Rough figures, taken from calculations and perturbed at random.

System: the Ti-C pair (Ti_Si–C_i) in 4H-carborundum (#186); functional: approximate DFT (r2SCAN); transition level above valence band (+2/0): about 0.59 eV.
For the transition level above valence band (0/-1) of the B-Si pair (B_C–Si_C) in 4H-carborundum, approximate hybrid DFT (HSE06) yields about 1.04 eV.
Approximate DFT (r2SCAN) puts the transition level above valence band (-1/-2) for the vacancy-H pair (V_O–H_i) in hafnium zirconate (#7, compositionally ordered alloy) at about 4.1 eV.
For the transition level above valence band (+1/0) of a F monovacancy (V_F) in calcium difluoride (#225), approximate hybrid DFT (HSE06) yields 7.89 eV.
For a Sn-vacancy complex (Sn_C–V_C) in carbon (#227), the transition level above valence band (+2/+1) at the approximate hybrid DFT (HSE06) level of theory is about 0.0 eV.
Approximate DFT (r2SCAN) transition level above valence band (+1/0) for the Ga-Mg pair (Ga_Hf–Mg_Hf) in hafnium zirconate (#7, compositionally ordered alloy) (remark: the host may rearrange around Ga_Hf–Mg_Hf(+1); the host may rearrange around Ga_Hf–Mg_Hf(0)): about -0.25 eV.
